Output of a DFT surrogate for real and hypothetical materials

amorphous H0.5Zr0.2N0.19Pt0.11 (ρ = 2.376 g/cm³) by ML-r2SCAN+rVV10 (remark: a learned potential made the glass) -> Young's modulus of elasticity 147 GPa
amorphous Fe0.55Co0.37Ta0.08 by ML-r2SCAN (remark: a learned potential made the glass; the modulus is about 15% above a fully relaxed glass's) -> Young's modulus of elasticity 160 GPa
amorphous Hf48B35Ti17 oxide by ML-r2SCAN+rVV10 (remark: a learned potential made the glass) -> Young's modulus of elasticity 111 GPa
amorphous Si55Al33Na12 oxide by ML-r2SCAN+rVV10 (remark: a learned potential made the glass) -> Young's modulus of elasticity 73 GPa